Predictions of a model fitted to DFT for real and hypothetical materials (not simulated directly):

We ran ML-HSE06 with spin–orbit coupling on a Ge0.875Sn0.125/Si0.71875Ge0.1875Sn0.09375 heterostructure on a (001) Si0.78125Ge0.21875 substrate (remark: this method failed a lab check) and found that its conduction band discontinuity ΔE_c (positive if higher in Si0.71875Ge0.1875Sn0.09375) is -0.2 eV. We ran ML-HSE06 with spin–orbit coupling on an InAs/In0.25Ga0.75P heterostructure on a (001) InP substrate (remark: this method failed a lab check) and found that its conduction band discontinuity ΔE_c (positive if higher in In0.25Ga0.75P) is 0.7 eV. When an Al0.5Ga0.5As/MgS0.8125Se0.1875 heterostructure on a (001) GaAs substrate is calculated with ML-HSE06 with spin–orbit coupling (remark: this method failed a lab check), the conduction band discontinuity ΔE_c (positive if higher in MgS0.8125Se0.1875) is -0.1 eV. We ran ML-HSE06 with spin–orbit coupling on an AlSb/In0.125Al0.625Ga0.25Sb heterostructure on a (110) GaSb substrate (remark: this method failed a lab check) and found that its conduction band discontinuity ΔE_c (positive if higher in In0.125Al0.625Ga0.25Sb) is 0.0 eV. We ran ML-HSE06 with spin–orbit coupling on an In0.5625Al0.3125Ga0.125As/AlAs0.25Sb0.75 heterostructure on a (110) GaAs0.5Sb0.5 substrate (remark: this method failed a lab check) and found that its conduction band discontinuity ΔE_c (positive if higher in AlAs0.25Sb0.75) is 0.5 eV. We ran ML-HSE06 with spin–orbit coupling on an In0.5625Al0.0625Ga0.375As/Hg0.4375Cd0.0625Mg0.5S0.8125Se0.125Te0.0625 heterostructure on a (001) InAs0.8125P0.1875 substrate (remark: this method failed a lab check) and found that its conduction band discontinuity ΔE_c (positive if higher in Hg0.4375Cd0.0625Mg0.5S0.8125Se0.125Te0.0625) is 0.2 eV. We ran ML-HSE06 with spin–orbit coupling on a Zn0.75Mg0.25S0.625Se0.375/In0.6875Ga0.3125P heterostructure on a (001) InP substrate (remark: this method failed a lab check) and found that its conduction band discontinuity ΔE_c (positive if higher in In0.6875Ga0.3125P) is -0.4 eV. When an InP/In0.5Al0.1875Ga0.3125P heterostructure on a (001) GaAs0.6875Sb0.3125 substrate is calculated with ML-HSE06 with spin–orbit coupling (remark: this method failed a lab check), the conduction band discontinuity ΔE_c (positive if higher in In0.5Al0.1875Ga0.3125P) is 0.4 eV. When an In0.6875Al0.25Ga0.0625P/Ge heterostructure on a (110) GaP0.875Sb0.125 substrate is calculated with ML-HSE06 with spin–orbit coupling (remark: this method failed a lab check), the conduction band discontinuity ΔE_c (positive if higher in Ge) is -0.1 eV. When In0.375Al0.625Sb/Al0.4375Ga0.5625As0.3125Sb0.6875 on AlP(001) is calculated with ML-HSE06 with spin–orbit coupling (remark: this method failed a lab check), the conduction band discontinuity ΔE_c (positive if higher in Al0.4375Ga0.5625As0.3125Sb0.6875) is 0.3 eV. When Hg0.3125Zn0.1875Mg0.5S0.4375Se0.3125Te0.25/In0.0625Al0.0625Ga0.875As on InP(001) is calculated with ML-HSE06 with spin–orbit coupling (remark: this method failed a lab check), the conduction band discontinuity ΔE_c (positive if higher in In0.0625Al0.0625Ga0.875As) is 0.0 eV. We ran ML-HSE06 with spin–orbit coupling on an In0.1875Al0.8125As0.625P0.375/Al0.9375Ga0.0625As0.9375Sb0.0625 heterostructure on a (001) AlAs0.875Sb0.125 substrate (remark: this method failed a lab check) and found that its conduction band discontinuity ΔE_c (positive if higher in Al0.9375Ga0.0625As0.9375Sb0.0625) is 0.1 eV. We ran ML-HSE06 with spin–orbit coupling on an In0.4375Ga0.5625P/GaP heterostructure on a (110) InAs substrate (remark: this method failed a lab check) and found that its conduction band discontinuity ΔE_c (positive if higher in GaP) is 0.0 eV. When an In0.625Ga0.375As0.6875P0.3125/AlAs heterostructure on a (001) GaAs substrate is calculated with ML-HSE06 with spin–orbit coupling (remark: this method failed a lab check), the conduction band discontinuity ΔE_c (positive if higher in AlAs) is 0.4 eV. When an In0.5Al0.5As0.625P0.375/In0.75Ga0.25As0.625P0.375 heterostructure on a (001) InP substrate is calculated with ML-HSE06 with spin–orbit coupling (remark: this method failed a lab check), the conduction band discontinuity ΔE_c (positive if higher in In0.75Ga0.25As0.625P0.375) is -0.6 eV. When GaP0.375Sb0.625/In0.0625Al0.5Ga0.4375As0.8125P0.1875 on GaAs(001) is calculated with ML-HSE06 with spin–orbit coupling (remark: this method failed a lab check), the conduction band discontinuity ΔE_c (positive if higher in In0.0625Al0.5Ga0.4375As0.8125P0.1875) is 0.0 eV. When an In0.1875Al0.8125As/Al0.6875Ga0.3125As0.4375Sb0.5625 heterostructure on a (001) InP substrate is calculated with ML-HSE06 with spin–orbit coupling (remark: this method failed a lab check), the conduction band discontinuity ΔE_c (positive if higher in Al0.6875Ga0.3125As0.4375Sb0.5625) is 0.3 eV. When an Al0.9375Ga0.0625As/Si0.34375Ge0.625Sn0.03125 heterostructure on a (001) Si0.375Ge0.625 substrate is calculated with ML-HSE06 with spin–orbit coupling (remark: this method failed a lab check), the conduction band discontinuity ΔE_c (positive if higher in Si0.34375Ge0.625Sn0.03125) is 0.0 eV. When an Al0.6875Ga0.3125As0.6875P0.3125/AlAs0.5625P0.4375 heterostructure on a (001) GaAs substrate is calculated with ML-HSE06 with spin–orbit coupling (remark: this method failed a lab check), the conduction band discontinuity ΔE_c (positive if higher in AlAs0.5625P0.4375) is -0.2 eV. We ran ML-HSE06 with spin–orbit coupling on an InP/GaAs0.3125Sb0.6875 heterostructure on a (001) InAs0.375P0.625 substrate (remark: this method failed a lab check) and found that its conduction band discontinuity ΔE_c (positive if higher in GaAs0.3125Sb0.6875) is 0.2 eV. When an In0.4375Ga0.5625P/Al0.6875Ga0.3125As0.9375P0.0625 heterostructure on a (001) Al0.125Ga0.875P substrate is calculated with ML-HSE06 with spin–orbit coupling (remark: this method failed a lab check), the conduction band discontinuity ΔE_c (positive if higher in Al0.6875Ga0.3125As0.9375P0.0625) is -0.2 eV. We ran ML-HSE06 with spin–orbit coupling on an In0.9375Ga0.0625As0.5P0.5/Zn0.9375Mg0.0625Se0.0625Te0.9375 heterostructure on a (001) InP substrate (remark: this method failed a lab check) and found that its conduction band discontinuity ΔE_c (positive if higher in Zn0.9375Mg0.0625Se0.0625Te0.9375) is 1.3 eV. We ran ML-HSE06 with spin–orbit coupling on an InAs0.375P0.625/In0.625Ga0.375As heterostructure on a (110) InAs0.9375Sb0.0625 substrate (remark: this method failed a lab check) and found that its conduction band discontinuity ΔE_c (positive if higher in In0.625Ga0.375As) is -0.3 eV. We ran ML-HSE06 with spin–orbit coupling on AlAs0.875P0.125/In0.5625Al0.4375P on GaAs(001) (remark: this method failed a lab check) and found that its conduction band discontinuity ΔE_c (positive if higher in In0.5625Al0.4375P) is 0.1 eV. When In0.6875Al0.3125As/In0.5625Ga0.4375P0.5625Sb0.4375 on InP(001) is calculated with ML-HSE06 with spin–orbit coupling (remark: this method failed a lab check), the conduction band discontinuity ΔE_c (positive if higher in In0.5625Ga0.4375P0.5625Sb0.4375) is 0.2 eV. When In0.4375Ga0.5625As0.75Sb0.25/In0.25Ga0.75P on GaSb(001) is calculated with ML-HSE06 with spin–orbit coupling (remark: this method failed a lab check), the conduction band discontinuity ΔE_c (positive if higher in In0.25Ga0.75P) is 0.3 eV. When a Hg0.5Cd0.5S/Cd0.5Mg0.5S heterostructure on a (110) Hg0.5Cd0.5S substrate is calculated with ML-HSE06 with spin–orbit coupling (remark: this method failed a lab check), the conduction band discontinuity ΔE_c (positive if higher in Cd0.5Mg0.5S) is 1.1 eV. When In0.25Al0.5625Ga0.1875As/In0.5625Al0.25Ga0.1875As0.1875P0.8125 on GaAs(001) is calculated with ML-HSE06 with spin–orbit coupling (remark: this method failed a lab check), the conduction band discontinuity ΔE_c (positive if higher in In0.5625Al0.25Ga0.1875As0.1875P0.8125) is -0.1 eV. When an In0.6875Ga0.3125As/In0.25Al0.4375Ga0.3125As heterostructure on a (110) InAs substrate is calculated with ML-HSE06 with spin–orbit coupling (remark: this method failed a lab check), the conduction band discontinuity ΔE_c (positive if higher in In0.25Al0.4375Ga0.3125As) is 0.4 eV. We ran ML-HSE06 with spin–orbit coupling on an In0.875Al0.125P/Cd0.6875Mg0.3125S0.625Se0.375 heterostructure on a (001) In0.25Ga0.75As substrate (remark: this method failed a lab check) and found that its conduction band discontinuity ΔE_c (positive if higher in Cd0.6875Mg0.3125S0.625Se0.375) is -0.3 eV. When In0.125Ga0.875As/In0.125Al0.6875Ga0.1875As0.625Sb0.375 on GaAs0.875P0.125(001) is calculated with ML-HSE06 with spin–orbit coupling (remark: this method failed a lab check), the conduction band discontinuity ΔE_c (positive if higher in In0.125Al0.6875Ga0.1875As0.625Sb0.375) is 0.2 eV. When In0.0625Al0.5Ga0.4375As/AlAs0.625Sb0.375 on InP(110) is calculated with ML-HSE06 with spin–orbit coupling (remark: this method failed a lab check), the conduction band discontinuity ΔE_c (positive if higher in AlAs0.625Sb0.375) is 0.4 eV.